Q: What does ML-r2SCAN give for LiMgB3C3 [No. 167]?
A: The elastic modulus (E) is 271 GPa.

Task: estimate the ML-r2SCAN result for La3Cu2Mg7 [No. 65].
Answer: highest plasma frequency ωp in any direction 3.5 eV

Q: What does ML-r2SCAN give for PdMgAg2 [R-3m]?
A: The vm is 2.2 km s⁻¹.

Q: What does ML-r2SCAN give for NiPd5Ag4 [No. 123]?
A: The imaginary part of the dielectric constant due to interband transitions at 1.25 eV is 24.

Q: What does ML-r2SCAN give for Mg4Ni5Al [No. 123]?
A: The imaginary part of the dielectric constant due to interband transitions at 5 eV is 6.0.

Q: What does ML-r2SCAN give for TaPdAs [Pnma]?
A: The CIELAB lightness L* is 75.

Task: estimate the ML-r2SCAN result for MgSiO2 [No. 65].
Answer: vibrational free energy at 50 K 78 meV atom⁻¹

Task: estimate the ML-r2SCAN result for Fe2MoAu [No. 129].
Answer: spin-orbit-corrected formation energy per atom 0.1 eV atom⁻¹

Task: estimate the ML-r2SCAN+U result for Cu3CdGa4O12 [No. 204].
Answer: imaginary part of the dielectric constant due to interband transitions at 2 eV 2.7

Task: estimate the ML-r2SCAN+rVV10 result for a Na(110)/Al2O3(0001) (corundum structure) stack.
Answer: separation between the metal and substrate slabs 1.6 angstrom

Task: estimate the ML-r2SCAN+rVV10 result for SrSb2O6(10-11) (P-31m) covered by AgInTe2(001) (I-42d).
Answer: shortest film–substrate distance 2.0 angstrom

Task: estimate the ML-r2SCAN result for PaCu2Si2 [I4/mmm].
Answer: imaginary part of the dielectric constant due to interband transitions at 1.25 eV 26